A fitted model's guesses for known or invented materials (not calculations).

[ML-r²SCAN] Ra3Hf2O7 (I4/mmm, tetragonal), (001) face: adsorption energy of O by r2SCAN = 2.40 eV
[ML-r²SCAN] YSi6Sn6 (Immm, orthorhombic): formation energy = 0.04 eV/atom
[ML-r²SCAN] Y7Rh2Pd2 (Imm2, orthorhombic), neutral Pd-site vacancy (V_Pd), Pd-rich conditions: formation energy = 2.10 eV
[ML-r2SCAN and r2SCAN+rVV10] Ag2HgSnS4 (Pc, monoclinic): static dielectric constant = 12.1
[ML-r2SCAN with HSE06 band edges] HgBiO2Br (Cmcm, orthorhombic), Bi-site vacancy (V_Bi), in the growth environment that most promotes this defect (remark: further charges may be stable): formation energy with Fermi level in mid gap = 3.46 eV
[ML-r²SCAN] Sc3Pt on amorphous Al2O3 (remark: a learned potential made the glass; this method failed a lab check): effective work function = 3.44 eV
[ML-r2SCAN+rVV10 with HSE06 band edges] WS2 (P63/mmc, hexagonal), S-on-W antisite (S_W) (remark: further charges may be stable): transition level above valence band (0/-1) = 0.86 eV
[an ML model of a dielectric-dependent hybrid + SOC] Ba0.5Pb0.5ZrO3/BaZrO3 heterojunction, coherently strained to (001)-oriented KTaO3 (remark: this method failed a lab check): hole barrier from the first layer into the second = 1.02 eV
[ML-GGA-PBEsol] Y5Ni2Mo3 (Cmcm, orthorhombic): phonon-limited resistivity at 300 K = 124 μΩ cm
[ML-r2SCAN+rVV10 with HSE06 band edges] Fm-3m KCl(100) on P63/mmc BN(0001): valence offset (film less substrate) = -0.38 eV
[ML-r2SCAN+rVV10] Nb(NH3)3F5 (P21/c): mean electron effective mass = 20.6 m_e
[ML-r²SCAN] Lu2UO6 (Pnnm): formation energy = -3.66 eV/atom
[ML-r2SCAN+rVV10 with HSE06 band edges] K2PdCl4 (201) (P4/mmm)/BaZnF4 (010) (Cmc21) interface, lattice match 2: valence offset (film less substrate) = 2.15 eV
[an ML model of a dielectric-dependent hybrid + SOC] SrSnO3/CaZr0.5Ti0.5O3 heterojunction, coherently strained to (001)-oriented Sr0.5Pb0.5Hf0.75Sn0.25O3 (remark: this method failed a lab check): hole barrier from the first layer into the second = -0.47 eV
[ML-r2SCAN+U] LuNi2O5 (Pbam, orthorhombic): bulk modulus = 188 GPa
[ML-r²SCAN] CdZrP2 (I-42d): hole mass = 0.89 m_e
[ML-r²SCAN] Ge (111)–RhSb interface: interface energy = 0.40 J/m²
[ML-r²SCAN] SrRhGeN (P4/nmm), (100) surface: surface energy = 1.18 J/m2
[ML-HSE] BaMg3TiN4 (Cm), Al on Ti's site (remark: further charges may be stable): transition level above valence band (+1/0) = 0.17 eV
[ML-r²SCAN] ReZr/a-ZrO2 gate stack (remark: a learned potential made the glass): unrelaxed work of separation = 3.93 J/m²
[ML-r²SCAN] Al2RuO5 (P21/c, monoclinic): estimated band gap = 0.24 eV
[ML-r2SCAN+rVV10] Mg3CdBe4Te8 (P1, triclinic): formation energy = -0.64 eV/atom
[ML-r2SCAN with HSE06 band edges] Ge (001)–TaV2 interface (remark: this method failed a lab check): electron barrier = 0.55 eV
[ML-r2SCAN+U] CoZrCl6 (R-3, rhombohedral), T = 300 K: isotopically pure lattice thermal conductivity = 1.68 W/(m K)